Estimates, from a fitted model

Table. ML-estimated thermal conductivity [W/(m K)].
CoFe2TmO6: 4.9
Mg1.84Be0.16InAgSe4: 1.2
In2AgBiO5: 1.9
DyYCuO4: 4.7
P1.9V0.1O5: 4.6
Sc1.22Yb0.78Si2O7: 5.1
InGeS3: 1.9
Ca5Si3Au4F34: 1.1
Sr2AsO4F: 1.9
NaLaSO (P4/nmm): 3.0
Ca4La3ErO10: 1.4
ZrAgF5: 0.9
RbY(SeO4)2: 2.1
Cu3NbS3.95Se0.05: 3.9
Dy5AlIn6S18: 1.0
MgZn2Sb2: 2.0
RbAg5Te3: 0.19
Eu0.02Fe1.98O3 (No. 12): 9
RbSrNdO3: 2.1
NiSb3: 21
Sr0.4La0.001F2.6: 1.2
BaZr4As6O24: 3.2
Ga2SiO5: 6.5
PtSeO4: 5.5
DyI3O9: 1.2
Ba2LuGaTe5: 0.67
Cd0.94Sr0.06Te: 1.9
Sc0.22Yb1.78Si2O7 (No. 12): 4.2
P0.75Hf0.25: 10
CsTbSe2: 1.6
Mn0.97Fe0.017Sc0.003Sr0.005CO3: 4.4
YPtAs (No. 216): 5.3